Predictions of a model fitted to DFT for real and hypothetical materials

With ML-r²SCAN, we obtain for the (001) surface of tetragonal TbPt3Pd (space group P4mm, no. 99) a r2SCAN-calculated hydrogen adsorption energy ΔE_H of -0.72 eV.

With ML-GGA-PBEsol, we obtain for triclinic KBaNa4MgH2I7 (space group P-1, no. 2) a shear modulus μ of 8.0 GPa.

Calculations on the (110) surface of triclinic KNaTl2Te4 (space group P-1, no. 2) with ML-r²SCAN+rVV10 yield a specific surface energy of 0.26 J m⁻².

Calculations on a-Al–Si–O–N (20.6 at.% Al, 19 at.% Si, 43.5 at.% O and 16.9 at.% N) with ML-r²SCAN (remark: a learned potential made the glass) yield a form. energy of -2.42 eV per atom.